Machine-learning estimates, not calculations

With estimated r2SCAN+rVV10, we obtain for TiC(100) (Fm-3m) on Rh₂S₃(100) (Pbcn) (remark: this method failed a lab check: work of separation) a work of interfacial separation of 1.67 J/m². Calculations on F-43m InSb(110) on Cmc21 BaMgF4(010) with estimated r2SCAN+rVV10 yield a work of interfacial separation of 0.21 J/m². With estimated r2SCAN+rVV10, we obtain for SrSe(100) (Fm-3m) on BaO₂(001) (I4/mmm) a work of interfacial separation of 0.43 J/m². Calculations on V₂MoO₈(010) (Cmm2) on Si(110) (Fd-3m) with estimated r2SCAN+rVV10 yield a work of interfacial separation of 2.65 J/m². With estimated r2SCAN+rVV10, we obtain for ThIr₅(0001) (P6/mmm) on MoC(10-10) (P-6m2) a work of interfacial separation of 5.08 J/m². With estimated r2SCAN+rVV10, we obtain for P63/mmc Hf(0001) on Cmcm CsCuO(100) (remark: this method failed a lab check: work of separation) a work of interfacial separation of 1.86 J/m². Calculations on ZrH₂(112) (I4/mmm) on LaVO₄(001) (P2₁/c) with estimated r2SCAN+rVV10 (remark: this method failed a lab check: work of separation) yield a work of interfacial separation of 1.54 J/m². With estimated r2SCAN+rVV10, we obtain for W₅Si₃(101) (I4/mcm) on HfMo₂(111) (Fd-3m) a work of interfacial separation of 5.33 J/m². Calculations on Nb₃Si₂(110) (P4/mbm) on MoSi₂(101) (I4/mmm) with estimated r2SCAN+rVV10 yield a work of interfacial separation of 4.1 J/m². Calculations on MgAu(110) (Pm-3m) on ZnGa₂O₄(110) (Fd-3m) with estimated r2SCAN+rVV10 (remark: this method failed a lab check: work of separation) yield a work of interfacial separation of 1.56 J/m². Calculations on TaNi₃(001) (Pmmn) on TiRu(110) (Pm-3m) with estimated r2SCAN+rVV10 yield a work of interfacial separation of 4.76 J/m². With estimated r2SCAN+rVV10, we obtain for PbTe(110) (Fm-3m) on IrSb₃(110) (Im-3) a work of interfacial separation of 0.98 J/m². Calculations on Zr₃Ge(100) (P4₂/n) on ScPt₃(100) (Pm-3m) with estimated r2SCAN+rVV10 yield a work of interfacial separation of 4.77 J/m². Calculations on Pm-3n Mo3Ge(100) on R-3c AlF3(01-12) with estimated r2SCAN+rVV10 (remark: this method failed a lab check: work of separation) yield a work of interfacial separation of 0.87 J/m². With estimated r2SCAN+rVV10, we obtain for LaSn₃(111) (Pm-3m) on ZnO(0001)A (P6₃mc) (remark: this method failed a lab check: work of separation) a work of interfacial separation of 2.54 J/m². With estimated r2SCAN+rVV10, we obtain for YbSi₂(10-11) (P6/mmm) on LaPb₃(110) (Pm-3m) a work of interfacial separation of 1.17 J/m².